Surrogate-model predictions

Within ML-predicted r²SCAN+rVV10, Pm-3m NdHg(111) on Pbcn Mo2C(010) is found to have a work of separation of 3.28 J m-2.
the hexagonal FeSn(20-21)/hexagonal Pm(0001) interface was studied in ML-predicted r²SCAN+rVV10, where its work of separation equals 2.47 J m-2.
Within ML-predicted r²SCAN+rVV10, the tetragonal TiSb2(101)/tetragonal TaNi2(112) interface is found to have a work of separation of 3.14 J m-2.
Within ML-predicted r²SCAN+rVV10, the rhombohedral MoB2(01-12)/rhombohedral RbLuS2(0001) interface (remark: this method failed a lab check: work of separation) is found to have a work of separation of 0.64 J m-2.
the cubic BeTe(110)/cubic NaCl(100) interface was studied in ML-predicted r²SCAN+rVV10, where its work of separation equals 0.19 J m-2.
Within ML-predicted r²SCAN+rVV10, the cubic ZrIr3(111)/tetragonal BaCu2O2(100) interface (remark: this method failed a lab check: work of separation) is found to have a work of separation of 1.95 J m-2.
Within ML-predicted r²SCAN+rVV10, the cubic Pb(100)/trigonal Sm2O2S(0001) interface (remark: this method failed a lab check: work of separation) is found to have a work of separation of 0.47 J m-2.
the cubic LuMg(111)/hexagonal C(0001) interface was studied in ML-predicted r²SCAN+rVV10, where its work of separation equals 1.16 J m-2.
Pm-3n Mo3Ge(111) on Pm-3m LaPb3(100) was studied in ML-predicted r²SCAN+rVV10, where its work of separation equals 2.45 J m-2.
Within ML-predicted r²SCAN+rVV10, the cubic Pd3Sn(110)/trigonal La2O3(01-11) interface (remark: this method failed a lab check: work of separation) is found to have a work of separation of 1.17 J m-2.
the orthorhombic RuB2(100)/orthorhombic SrSi6N8(110) interface was studied in ML-predicted r²SCAN+rVV10 (remark: this method failed a lab check: work of separation), where its work of separation equals 2.75 J m-2.
Within ML-predicted r²SCAN+rVV10, P63/mmc Mg(10-11) on P63/mmc Sr(0001) is found to have a work of separation of 1.12 J m-2.